# Properties predicted by machine learning for real and hypothetical materials

crystal & space group & method & remark & result \\
\hline
film of cubic NaCl(110) on half-Heusler DyNiSb(110) & - & ML-r²SCAN+rVV10 with HSE06 band edges & 4f levels left out & Ev(NaCl) - Ev(DyNiSb) -5.32 eV \\
amorphous Ti41Ta21Zn21B17 oxide & - & ML-r²SCAN+rVV10 & a learned potential made the glass & elastic modulus (E) 96 GPa \\
Au(001) on a Ca-ended CaSnO3(010) substrate & - & ML-r²SCAN+rVV10 & this method failed a lab check & work of separation 0.85 J m-2 \\
glassy Si0.43Hf0.37P0.2O0.84N0.84 & - & ML-r²SCAN+rVV10 & a learned potential made the glass & ρ 5.49 g/cc \\
thorium manganese silicide (Th3MnSi5) & P6/mmm, hexagonal & ML-DFT-r2SCAN & - & bulk resistivity at room temperature 70 micro-ohm cm \\
BiAl0.75Sc0.25O3/LaAl0.75Y0.25O3 on LaAlO3(001) & - & an ML model of a dielectric-dependent hybrid with spin–orbit coupling & this method failed a lab check & Ev(BiAl0.75Sc0.25O3) - Ev(LaAl0.75Y0.25O3) 0.97 eV \\
LuV2O6(IO3) & Pbcm & ML-DFT-r2SCAN & - & direction-averaged phonon thermal conductivity of the isotopically pure crystal at room temperature from the Boltzmann transport equation with r2SCAN 2.05 W m⁻¹ K⁻¹ \\
magnesium gallium carbide (Mg3GaC4) & C2/m, monoclinic & ML-r²SCAN+rVV10 & - & bulk elastic modulus 100 GPa \\